Learned estimates of DFT results for possibly hypothetical materials (not calculations):

LiGe2SbSe4 (space group P2/m) by ML-r²SCAN+rVV10 → RMS Fermi velocity 4.3 ×10⁵ m/s
monoclinic TaNi₂Se₆ (tantalum nickel selenide) (space group C2/m) by ML-r²SCAN+rVV10 → RMS Fermi velocity 3.3 ×10⁵ m/s
monoclinic BaAg₄Zn intermetallic (space group C2/m) by ML-r²SCAN → RMS Fermi velocity 6.4 ×10⁵ m/s
monoclinic Ca₂Al₃ZnSi₄ (calcium aluminum zinc silicide) (space group C2/m) by ML-r²SCAN → RMS Fermi velocity 7.1 ×10⁵ m/s
Mn5Pd (space group Cmmm) by ML-r²SCAN → RMS Fermi velocity 3.8 ×10⁵ m/s
tetragonal MgNi₂RhLi intermetallic (space group P4/mmm) by ML-r²SCAN → RMS Fermi velocity 4.4 ×10⁵ m/s
SnIr3B2 (space group P6/mmm) by ML-r²SCAN → RMS Fermi velocity 7.1 ×10⁵ m/s
monoclinic V₃In₂O₂ (vanadium indium oxide) (space group C2/m) by ML-r²SCAN → RMS Fermi velocity 2.7 ×10⁵ m/s
tetragonal InMn₂Ir₂ intermetallic (space group I4/mmm) by ML-r²SCAN → RMS Fermi velocity 4.0 ×10⁵ m/s
triclinic Ge₂Ni₃Si₈TiZr₄ (space group P1) by ML-r²SCAN → RMS Fermi velocity 3.9 ×10⁵ m/s
tetragonal Ca₇Y₄Ni₂Au₁₁ intermetallic (space group P4mm) by ML-r²SCAN → RMS Fermi velocity 5.3 ×10⁵ m/s
tetragonal SrCoIrP₂ (strontium cobalt iridium phosphide) (space group I4̄m2) by ML-r²SCAN → RMS Fermi velocity 4.9 ×10⁵ m/s
orthorhombic Ca₇Ga₃S₂ (calcium gallium sulfide) (space group Cmmm) by ML-r²SCAN → RMS Fermi velocity 3.9 ×10⁵ m/s
tetragonal TiTa₆Al intermetallic (space group P4/mmm) by ML-r²SCAN → RMS Fermi velocity 3.2 ×10⁵ m/s
MgZn3Al2 (space group P4/mmm) by ML-r²SCAN → RMS Fermi velocity 13 ×10⁵ m/s
Ca2TaMn2B4N2 (space group Fddd) by ML-r²SCAN → RMS Fermi velocity 3.1 ×10⁵ m/s
monoclinic Zr₂S (zirconium sulfide) (space group C2/m) by ML-r²SCAN+rVV10 → RMS Fermi velocity 2.8 ×10⁵ m/s
Sr3CaGa2 (space group Immm) by ML-r²SCAN → RMS Fermi velocity 2.9 ×10⁵ m/s
SrCu2As2 (space group I4/mmm) by ML-r²SCAN → RMS Fermi velocity 5.5 ×10⁵ m/s
hexagonal Lu₂Tc₃Ge (lutetium technetium germanide) (space group P6₃/mmc) by ML-r²SCAN → RMS Fermi velocity 3.6 ×10⁵ m/s
Al5PdPtRh (space group P21) by ML-r²SCAN → RMS Fermi velocity 6.5 ×10⁵ m/s
tetragonal MgRhPt₆ intermetallic (space group P4/mmm) by ML-r²SCAN → RMS Fermi velocity 3.8 ×10⁵ m/s
orthorhombic Y₄GaSi₃ (yttrium gallium silicide) (space group Pmm2) by ML-r²SCAN → RMS Fermi velocity 4.4 ×10⁵ m/s
TiMnNi4Zn2 (space group P4/mmm) by ML-r²SCAN → RMS Fermi velocity 3.5 ×10⁵ m/s
HfTaGeC (space group P-3m1) by ML-r²SCAN → RMS Fermi velocity 6.1 ×10⁵ m/s
tetragonal Ca₂TaPd₄Ga₃ intermetallic (space group P4̄m2) by ML-r²SCAN → RMS Fermi velocity 3.3 ×10⁵ m/s
tetragonal SrZn₂Sb₂ (strontium zinc antimonide) (space group I4/mmm) by ML-r²SCAN → RMS Fermi velocity 7.5 ×10⁵ m/s
orthorhombic Sr₄Pd intermetallic (space group Fdd2) by ML-r²SCAN → RMS Fermi velocity 3.3 ×10⁵ m/s
Ti4AlGa3Fe2Co (space group Pmm2) by ML-r²SCAN → RMS Fermi velocity 2.2 ×10⁵ m/s
cubic Rh₃IrAg₄ intermetallic (space group Fm3̄m) by ML-r²SCAN → RMS Fermi velocity 4.4 ×10⁵ m/s
Tb3Ga2 (space group I4/mcm) by ML-r²SCAN → RMS Fermi velocity 2.8 ×10⁵ m/s
tetragonal SrMg₈Sn₄ intermetallic (space group I4/mmm) by ML-r²SCAN → RMS Fermi velocity 6.3 ×10⁵ m/s